Surrogate-model predictions for real and hypothetical materials

With ML-r2SCAN with HSE06 band edges, we obtain for Co2Si/Si(100), with segregated P (remark: this method failed a lab check) a Schottky barrier height for electrons of 0.5 eV.
Calculations on NbTe2/Si(100), with segregated Al with ML-r2SCAN with HSE06 band edges (remark: this method failed a lab check) yield a Schottky barrier height for electrons of 0.5 eV.
With ML-r2SCAN with HSE06 band edges, we obtain for ScNi/SiGe(110) (remark: this method failed a lab check) a Schottky barrier height for electrons of 0.5 eV.
Calculations on LaZn4 on c-BN(001) with ML-r2SCAN with HSE06 band edges (remark: this method failed a lab check) yield a Schottky barrier height for electrons of 3.3 eV.